Approximate values from a learned model (not calculations)

| Crystal | Space group | System | Theory | Remark | (1+/0) charge transition level above the VBM [eV] |
|---|---|---|---|---|---|
| Al2Zn7Ag2Te9Se2 | I-42m, tetragonal | Al_Zn center | ML-r2SCAN+rVV10 with HSE06 band edges | further charges may be stable | 1.96 |
| Cu2MnGeTe3S | Cm, monoclinic | Dy_Mn center | ML-r2SCAN+rVV10 with HSE06 band edges | further charges may be stable; 4f levels left out | 0.77 |